Neither calculated nor measured, every value below is a machine-learned model's estimate of what the named method would find. Some random noise has been added.

Note on the Ca_Ge–Cd_Ge complex in Ge: binding energy (positive if they attract) (between neutral defects) with surrogate HSE06 hybrid DFT is 1.57 eV.
Note that the surrogate r2SCAN+rVV10 relaxed separation work for ZnAl₂O₄(001) covered first with O impurities at 6.2e14 cm⁻² and then with Ni(111) (remark: this method failed a lab check: a work of adhesion's change between two substrates) is about 1.09 J/m².
Surrogate HSE06 hybrid DFT predicts the binding energy (positive if they attract) (between neutral defects) for a Mg substitutional on Zn paired with a F substitutional on Te in zinc telluride (F-43m, No. 216) to be about 1.1 eV.
We consider As on O's site next to Mn on Zn's site in wurtzite ZnO (P63mc), for which the surrogate HSE06 hybrid DFT pairing energy (neutral defects, positive = bound) is about 2.3 eV.
Within surrogate r2SCAN+rVV10, the work of adhesion (energy per area to part the interface into relaxed surfaces, leaving the impurity where the energy is lower) for Ag(001) in contact with PdCoO₂(011̄2) across an interface containing H at 3.5 atoms per nm² (remark: this method has passed no lab check, and failed one on pairs that react) comes to 1.5 J/m².
Note on the a-Ta₀.₆Si₀.₄O₂.₃/Si(001) interface with Ru at an interstitial site (remark: an idealized interface; a learned potential made the glass): segregation energy (best interface site versus semiconductor bulk, negative values favour pile-up) with surrogate r2SCAN meta-GGA is about -0.5 eV.
For a system consisting of Al on Ge's site next to Bi on Ge's site in diamond-cubic Ge (Fd-3m), the surrogate HSE06 hybrid DFT E_b (neutral defects, positive means attraction) is 1.2 eV.
Surrogate r2SCAN+rVV10 interfacial work of separation for Zr-terminated Zr₂SnC(0001) coated with Tl(0001), with an amount of N equivalent to 0.86 ML at the boundary (remark: this method has passed no lab check, and failed one on pairs that react): 0.5 J/m².
